Calculated results with some random noise added

At the approximate HSE06 hybrid DFT level, the zirconium–zirconium complex (Zr_Y–Zr_Y) in C-type yttria shows a (0/-1) defect level above the top of the valence band of 5.91 eV. According to approximate HSE06 hybrid DFT, the vacancy–indium complex (V_N–In_Ga) in wurtzite gallium nitride (P6₃mc, #186) has a (+3/+2) defect level above the top of the valence band of -0.01 eV. According to approximate HSE06 hybrid DFT, the lithium–beryllium complex (Liᵢ–Be_Ga) in beta-gallium(III) oxide (C2/m, #12) has a binding energy of the complex (Fermi level at the host's own trapped hole's level, > 0 is attractive) of 0.33 eV. At the approximate r2SCAN meta-GGA level, Cuᵢ diffusion in corundum aluminum oxide (+2 charge state, unpaired electrons: 1) shows a three-dimensional migration energy of 2.37 eV. At the approximate HSE06 hybrid DFT level, the oxygen–magnesium complex (O_P–Mg_Ga) in zinc-blende gallium phosphide shows a binding energy of the complex (EF at the VBM, > 0 is attractive) of 1.6 eV. According to approximate HSE06 hybrid DFT, B on Si's site next to Zn on Si's site in diamond cubic Si (Fd-3m) has a binding energy of the complex (B_Si⁻¹ + Zn_Si⁻¹ ⇌ (B_Si–Zn_Si)⁻², > 0 is attractive) of -0.45 eV. At the approximate HSE06 hybrid DFT level, the vacancy–gallium complex (V_In–Ga_In) in c-indium(III) oxide shows a (-1/-3) defect level above the top of the valence band of 2.36 eV. At the approximate HSE06 hybrid DFT level, the nitrogen–gallium complex (N_O–Ga_Zn) in IGZO (InGaZnO₄) (P2/m, #10) (ordered alloy structure) shows a binding energy of the complex (Ga_Zn⁺¹ + N_O⁰ ⇌ (Ga_Zn–N_O)⁺¹, > 0 is attractive) of 0.36 eV. According to approximate HSE06 hybrid DFT, the hydrogen–carbon complex (Hᵢ–C_O) in monoclinic zirconium dioxide has a (-1/-3) defect level above the top of the valence band of 4.73 eV. At the approximate HSE06 hybrid DFT level, W on Hf's site next to interstitial H in monoclinic HfO2 (P21/c) shows a binding energy of the complex (W_Hf⁺¹ + Hᵢ⁻¹ ⇌ (W_Hf–Hᵢ)⁰, > 0 is attractive) of 1.83 eV. According to approximate r2SCAN meta-GGA, B migration by the interstitial mechanism in CdTe (F-43m) (zinc-blende, charge +3) has a three-dimensional migration energy of 1.1 eV. At the approximate HSE06 hybrid DFT level, the oxygen–boron complex (O_C–B_C) in diamond (carbon) shows a (-1/-2) defect level above the top of the valence band of 4.94 eV. According to approximate HSE06 hybrid DFT, the hafnium–boron complex (Hf_Si–B_Si) in alpha-quartz silica (P3₂21, #154) has a (0/-1) defect level above the top of the valence band of 1.94 eV. At the approximate HSE06 hybrid DFT level, the gallium–carbon complex (Ga_As–C_As) in zinc-blende gallium arsenide (F-43m, #216) shows a binding energy of the complex (C_As⁻¹ + Ga_As⁻¹ ⇌ (C_As–Ga_As)⁻², > 0 is attractive) of -0.19 eV. At the approximate HSE06 hybrid DFT level, the lithium–boron complex (Li_Al–B_Al) in wurtzite aluminum nitride (remark: the host may rearrange around B_Al–Li_Al(+1)) shows a (+1/0) defect level above the top of the valence band of 0.49 eV. At the approximate HSE06 hybrid DFT level, the carbon–boron complex (Cᵢ–B_Si) in 4H-silicon carbide shows a binding energy of the complex (neutral defects, > 0 is attractive) of 5.06 eV. According to approximate HSE06 hybrid DFT, the vacancy–yttrium complex (V_O–Y_Zr) in HZO (HfZrO₄) (Pc, #7) (ordered alloy structure) has a binding energy of the complex (Y_Zr⁻¹ + V_O⁻² ⇌ (Y_Zr–V_O)⁻³, > 0 is attractive) of 0.27 eV. According to approximate HSE06 hybrid DFT, Ruᵢ diffusion in hexagonal lanthana (+2 charge state) (remark: If the spin changes on the way, to 2 unpaired electrons, the barrier in r2SCAN could be as low as 2.71 eV; If the spin changes on the way, to 2 unpaired electrons, the barrier in HSE06 could be as low as 2.69 eV) has a migration energy for two-dimensional diffusion in the (0 0 1) plane of 3.19 eV. According to approximate HSE06 hybrid DFT, the phosphorus–phosphorus complex (P_Si–P_Si) in beta-silicon nitride (remark: P_Si–P_Si(-6) may not be converged; some electrons of P_Si–P_Si(-6) may be the host's own; some electrons of P_Si(-3) may be the host's own) has a binding energy of the complex (P_Si⁻³ + P_Si⁻³ ⇌ (P_Si–P_Si)⁻⁶, > 0 is attractive) of -2 eV. At the approximate HSE06 hybrid DFT level, Tiᵢ diffusion in cuprite copper(I) oxide (+2 charge state) (remark: At the lowest form or the saddle a carrier is only weakly bound, and spreads over much of the supercell; The lowest form's or the saddle's largest moves, in the smaller cell and then in HSE06, add up to over 0.8 Å, so HSE06's value is less sure; At the highest saddle the closed shell isn't the lowest electronic state) shows a three-dimensional migration energy of 0.88 eV. At the approximate HSE06 hybrid DFT level, the zinc–antimony complex (Zn_Sn–Sb_Sn) in rutile tin dioxide (P4₂/mnm, #136) shows a binding energy of the complex (Sb_Sn⁺¹ + Zn_Sn⁻² ⇌ (Sb_Sn–Zn_Sn)⁻¹, > 0 is attractive) of 0.72 eV. According to approximate HSE06 hybrid DFT, the vacancy–beryllium complex (V_B–Be_B) in boron nitride (BN) (F-43m, #216) (remark: Be_B–v_B(-3) may not be converged; Be_B–v_B can rearrange into a lower defect) has a (-2/-3) defect level above the top of the valence band of 3.18 eV. At the approximate HSE06 hybrid DFT level, B on Ge's site next to a vacancy of Ge in zinc-blende SiGe (F-43m) (an ordered alloy) (remark: B_Ge–v_Ge(-1) can rearrange into a lower defect; v_Ge(-1) can rearrange into a lower defect) shows a binding energy of the complex (EF at midgap, > 0 is attractive) of -0.36 eV. According to approximate r2SCAN meta-GGA, vacancy-mediated gallium diffusion on the germanium sublattice in rutile germania (-5 charge state) (remark: The guest and the vacancy have formal charges of one sign, so they may repel, and be kept together only by the definition) has a [1 -1 0] migration barrier of 3.16 eV. According to approximate r2SCAN meta-GGA, Sb migration by the interstitial mechanism in LiTaO3 (R3c) (rhombohedral, charge +3) has a migration energy for two-dimensional diffusion in the (0 0 1) plane of 3.95 eV.